Machine-learning estimates, not calculations

Within surrogate DFT-r2SCAN, O migration by the vacancy mechanism in SiC (space group F-43m) (3C, on C's site, paired with a vacancy of C, charge +1) is found to have a migration barrier of 4.48 eV. Within ML-DFT-r2SCAN, Cᵢ migration in tetragonal zirconium dioxide (doubly negative) is found to have a migration barrier of 1.51 eV. Within surrogate DFT-r2SCAN, the Se–vacancy pair moving on the O sublattice in monoclinic hafnia (net charge 0) is found to have a migration barrier of 3.11 eV.